Estimated by a model fitted to DFT

The B_Si-N_i complex in 3C-SiC was studied in estimated HSE06 (remark: shallow levels aren't counted), where its transition level above valence band (0/-1) equals 2.06 eV. Within surrogate HSE06, C on O's site next to W on Hf's site in monoclinic HfO2 is found to have a stabilization energy of the pair in C_O(-2) + W_Hf(0) → C_O–W_Hf(-2) of 0.7 eV. Within surrogate HSE06, a complex of Ag in place of one Si atom and an extra, interstitial Fe atom in diamond cubic Si [Fd-3m] (remark: shallow levels aren't counted) is found to have a ε(0/-1) measured down from the conduction band edge of 0.43 eV.